Q: What does ML-r2SCAN with HSE06's shift give for amorphous Ta0.55Y0.45Ox (remark: a learned potential made the glass; this method failed a lab check)?
A: The estimated optical band gap E_g from the Tauc plot is 4.9 eV.